Surrogate-model predictions for materials that may not exist (not calculations):

- Hf2SiN4 [C2/m], Al on Si's site: ML-r2SCAN with HSE06 band edges (remark: further charges may be stable) E(0/−) - E_VBM 0.15 eV